At the ML-r2SCAN+rVV10 level, monoclinic CaBiAlS4 in P2_1/m shows a dE_g/dP of -22 meV/GPa. According to ML-r2SCAN+rVV10, orthorhombic BaGdAuSe3 in Cmcm has a dE_g/dP of -15 meV/GPa. At the ML-r2SCAN+rVV10 level, CsCrP2Se5S2 in P21 shows a dE_g/dP of -25 meV/GPa. According to ML-r2SCAN+U, monoclinic Sr6Co4W2S9O9 in C2/m has a dE_g/dP of -17 meV/GPa. According to ML-r2SCAN+U, rhombohedral BaCr2SnO6 in R3 has a dE_g/dP of 15 meV/GPa. According to ML-r2SCAN+rVV10, tetragonal AgInSnS4 in I-4 has a dE_g/dP of 0 meV/GPa. At the ML-r2SCAN+U level, hexagonal Cr3V(WO4)4 in P-62c shows a dE_g/dP of -5 meV/GPa. At the ML-DFT (r2SCAN) level, trigonal CaAgGaF6 in P312 shows a dE_g/dP of -30 meV/GPa. At the ML-DFT (r2SCAN) level, monoclinic Ca5Ag2F12 in C2/m shows a dE_g/dP of 4 meV/GPa. At the ML-r2SCAN+U level, monoclinic SrCoTiO6 in C2 shows a dE_g/dP of -6 meV/GPa. According to ML-DFT (r2SCAN), orthorhombic LaTh2As3Te in P2_12_12_1 has a dE_g/dP of -20 meV/GPa. At the ML-DFT (r2SCAN) level, ilmenite KSbO3 shows a dE_g/dP of 72 meV/GPa. At the ML-r2SCAN+rVV10 level, orthorhombic C2H8Br3NaN in Immm shows a dE_g/dP of 95 meV/GPa. According to ML-r2SCAN+rVV10, rhombohedral ordered CdTe0.5Se0.5 in R3m has a dE_g/dP of 29 meV/GPa. According to ML-r2SCAN+rVV10, Al2Ga6Te9S3 in R32 has a dE_g/dP of -31 meV/GPa. According to ML-DFT (r2SCAN), tetragonal BaSrAsF in P4/nmm has a dE_g/dP of -13 meV/GPa. At the ML-r2SCAN+U level, monoclinic MnAs4O12 in P2_1 shows a dE_g/dP of 58 meV/GPa. According to ML-DFT (r2SCAN), monoclinic Rb2Sc4Cu4Se9 in C2/m has a dE_g/dP of -35 meV/GPa. At the ML-r2SCAN+U level, monoclinic Mn3PdF8 in P2 shows a dE_g/dP of -19 meV/GPa. According to ML-r2SCAN+U, cubic FeMoF6 in Fm-3m has a dE_g/dP of -8 meV/GPa. At the ML-DFT (r2SCAN) level, LaMnAl4GeAsO9 in P4/nmm shows a dE_g/dP of -5 meV/GPa. According to ML-r2SCAN+rVV10, Ra5V3O12F in P63/m has a dE_g/dP of 8 meV/GPa. At the ML-r2SCAN+rVV10 level, orthorhombic Si8H17C8Br5O6 in Cmc2_1 shows a dE_g/dP of -1 meV/GPa. At the ML-DFT (r2SCAN) level, Ba3SrCa2In6Se15 in Pm shows a dE_g/dP of 29 meV/GPa. At the ML-DFT (r2SCAN) level, cubic Li2Ca2P3O9N in P2_13 shows a dE_g/dP of 75 meV/GPa. At the ML-DFT (r2SCAN) level, tetragonal CoB3As2Se2 in P-4m2 shows a dE_g/dP of -8 meV/GPa. At the ML-r2SCAN+rVV10 level, Au10K6AgNO2 in C2/c shows a dE_g/dP of -21 meV/GPa. According to ML-DFT (r2SCAN), triclinic Eu8C4Br7N8 in P-1 has a dE_g/dP of -3 meV/GPa. At the ML-r2SCAN+U level, orthorhombic Ga2VO4(AsO4) in Amm2 shows a dE_g/dP of 10 meV/GPa. At the ML-DFT (r2SCAN) level, rhombohedral Sr11Cd2Pd3O19 in R-3 shows a dE_g/dP of 8 meV/GPa. According to ML-r2SCAN+rVV10, rhombohedral LiBiO3 in R-3 has a dE_g/dP of 15 meV/GPa.